At the ML-r2SCAN+U level, In2CrSbO8 (Cmmm) shows a logarithmic derivative of the magnetic moment with respect to volume of 1.3.